Calculated results with some random noise added

monoclinic HfO2, Sr_Hf-Cu_i complex by approximate HSE06 (remark: the host may rearrange around Sr_Hf(0)) => neutral binding energy 5.9 eV
wurtzite GaN (P63mc), Ca on Ga's site next to interstitial Li by approximate HSE06 => binding energy for all-neutral constituents 3.27 eV
4H-SiC (P63mc), nearest-neighbor pair of substitutional titanium on the silicon sublattice and a beryllium atom occupying a silicon site by approximate HSE06 => pair binding energy (Be_Si(-1) + Ti_Si(0) → Be_Si–Ti_Si(-1)) -0.11 eV